Estimates, from a fitted model

Columns: ML-estimated bulk modulus [GPa]; ML-estimated characteristic Debye temperature [K]
erbium hafnate: 180, 458
Rb<sub>2</sub>Zr<sub>2</sub>O<sub>5</sub>: 80, 366
Cu<sub>0.42</sub>Bi<sub>2</sub>Si<sub>2.85</sub>Ge<sub>0.15</sub>: 56, 224
cubic Sr(MoSb<sub>3</sub>)<sub>4</sub> (Im-3, #204): 90, 263
EuCo<sub>5</sub>: 110, 314
Mg<sub>0.9</sub>Mn<sub>0.1</sub>Cr<sub>2</sub>O<sub>4</sub>: 190, 629
hexagonal AlBCr<sub>2</sub> (P6<sub>3</sub>/mmc, #194): 170, 678
PdCoNi: 180, 372
phosphenic fluoride: 15, 273
ZnFeP<sub>2</sub>O<sub>7</sub>: 90, 498
Zr2.02Ni2Sn0.98: 150, 358
Y0.94Ho0.06: 41, 232
LiScP<sub>4</sub>O<sub>8</sub>: 41, 405
YbF2: 80, 324
tetragonal KRu<sub>2</sub>As<sub>2</sub> (I4/mmm, #139): 44, 225
Al<sub>2</sub>GeO<sub>5</sub>: 160, 723